ML estimates for real and hypothetical materials (not first-principles results).

At the ML-r²SCAN level, ScRu3Ga (Pm-3m) shows a bulk modulus of 204 GPa.
According to ML-GGA-PBEsol, SbY3Te2 (Cmcm) has a bulk modulus of 67 GPa.